Estimates, from a fitted model

Columns: ML-estimated bandgap [eV]; ML-estimated volume per atom [Å^3]; ML-estimated total thermal conductivity [W m⁻¹ K⁻¹]; ML-estimated shear modulus [GPa]
Te₄BiTiO₈ is 2.31, 16.16, 1.12, 33.4
Cs₂SnBr₁.₁Cl₄.₉ (Fm3̄m, cubic) is 4.14, 31.8, 0.65, 5.7
Sr₂CaRuO₅ is 0.94, 13.75, 2.51, 52
TbCr₀.₉₈Sc₀.₀₂S₃ is 1.13, 18.35, 1.76, 52
Rb₀.₉₇Li₀.₀₃TaO₃ is 3.51, 13.50, 7.5, 108
Na₃GdP₂S₈ is 3.17, 23.3, 0.95, 13.2
Gd(CuO)₃ is 2.33, 13.17, 1.47, 30.0
GaSnAsSe is 0.74, 25.4, 4.21, 22.6
RbCdB₂.₉₅Au₀.₀₅O₆ is 3.65, 13.28, 2.27, 22.5
SrAs2.4Sb0.6 is 0.72, 26.3, 0.91, 23.0
antimony monoiodide is 0.94, 37.5, 0.92, 8.3
HfCrAgS₄ is 1.31, 20.0, 1.02, 27.4
Ba₀.₈Cu₀.₂O is 2.02, 18.46, 1.41, 34.6
GdCoO₃ is 1.27, 10.54, 5.6, 93
NaPrS0.1Te1.9 is 1.93, 32.7, 1.23, 18.0
Cu₃Zn₂In₃Se₈ is 1.33, 23.9, 3.03, 23.7
AgGeInS₄ is 2.58, 23.4, 0.91, 16.7
AsGa₃S₃ is 2.29, 21.8, 2.67, 27.6
Ce₀.₂Zr₀.₈O₂ is 3.64, 12.01, 4.00, 79
KSr₂Nb₃O₁₀ is 3.36, 14.22, 1.89, 58
Li₂GeMoO₆ is 3.55, 10.78, 3.16, 45.7
SrMgGeSe₄ (Fdd2, orthorhombic) is 2.41, 27.1, 1.01, 19.0
Cs₃As₂Cl₉ is 3.07, 31.0, 0.477, 7.5
Sr3LiNbO6 is 4.04, 13.94, 1.41, 55
CuIn₀.₉₄Zn₀.₀₆Te₂ is 1.02, 29.3, 3.63, 19.7
Br₆Ba₄Se (Imm2, orthorhombic) is 4.61, 34.9, 0.71, 13.5
Pb₀.₁₆₇₅Ba₀.₅₀₂₅La₀.₂₂TiO₃ (P4mm, tetragonal) is 3.39, 12.62, 1.70, 70
SnOsF₉ is 2.46, 13.78, 1.66, 15.8
LaO₆ is 1.87, 14.86, 1.45, 15.4
MgTa2Pb3O9 is 3.68, 13.38, 1.46, 62
TlSb₂Se₄Br is 1.30, 28.7, 0.52, 11.3
BaCuAsSe₃ is 1.64, 26.5, 0.73, 17.8